crystal & functional & remark & result \\
\hline
junction between In$_{x}$Al$_{1-x}$P (x = 0.375) and In$_{x}$Ga$_{1-x}$As (x = 0.0625) on InP(001) & ML-HSE06 + spin-orbit coupling & this method failed a lab check & valence band step from In$_{0.0625}$Ga$_{0.9375}$As to In$_{0.375}$Al$_{0.625}$P -0.7 eV \\
junction between Al$_{0.3125}$Ga$_{0.6875}$As$_{0.5625}$P$_{0.4375}$ and In$_{x}$Al$_{1-x}$P (x = 0.25) on GaAs(001) & ML-HSE06 + spin-orbit coupling & this method failed a lab check & valence band step from In$_{0.25}$Al$_{0.75}$P to Al$_{0.3125}$Ga$_{0.6875}$As$_{0.5625}$P$_{0.4375}$ 0.5 eV \\
junction between Al$_{x}$Ga$_{1-x}$Sb (x = 0.875) and ZnTe on GaAs$_{0.0625}$Sb$_{0.9375}$(001) & ML-HSE06 + spin-orbit coupling & this method failed a lab check & valence band step from ZnTe to Al$_{0.875}$Ga$_{0.125}$Sb 0.4 eV \\
In0.625Al0.375As0.875P0.125/CdS0.625Se0.375 on InP(001) & ML-HSE06 + spin-orbit coupling & this method failed a lab check & valence band step from CdS$_{0.625}$Se$_{0.375}$ to In$_{0.625}$Al$_{0.375}$As$_{0.875}$P$_{0.125}$ 0.9 eV \\
Si0.4375Ge0.5625/Si0.15625Ge0.84375 on Si0.75Ge0.25(001) & ML-HSE06 + spin-orbit coupling & this method failed a lab check & valence band step from Si$_{0.15625}$Ge$_{0.84375}$ to Si$_{0.4375}$Ge$_{0.5625}$ -0.3 eV \\
junction between In$_{0.6875}$Al$_{0.25}$Ga$_{0.0625}$P and GaAs$_{1-x}$Sb$_{x}$ (x = 0.3125) on CdS$_{0.4375}$Se$_{0.5625}$(110) & ML-HSE06 + spin-orbit coupling & this method failed a lab check & valence band step from GaAs$_{0.6875}$Sb$_{0.3125}$ to In$_{0.6875}$Al$_{0.25}$Ga$_{0.0625}$P -0.8 eV \\
Al0.75Ga0.25As0.375Sb0.625/In0.5625Al0.4375P0.625Sb0.375 on In0.25Al0.75Sb(001) & ML-HSE06 + spin-orbit coupling & this method failed a lab check & valence band step from In$_{0.5625}$Al$_{0.4375}$P$_{0.625}$Sb$_{0.375}$ to Al$_{0.75}$Ga$_{0.25}$As$_{0.375}$Sb$_{0.625}$ 0.1 eV \\
junction between CdS$_{1-x}$Se$_{x}$ (x = 0.6875) and Al$_{x}$Ga$_{1-x}$Sb (x = 0.3125) on GaSb(001) & ML-HSE06 + spin-orbit coupling & this method failed a lab check & valence band step from Al$_{0.3125}$Ga$_{0.6875}$Sb to CdS$_{0.3125}$Se$_{0.6875}$ -1.4 eV \\